Surrogate-model predictions

2H-WSe2, As-on-W substitution as a nearest neighbour of the W vacancy
functional: estimated HSE06
pair binding energy for a Fermi level at the conduction band's bottom: -0.4 eV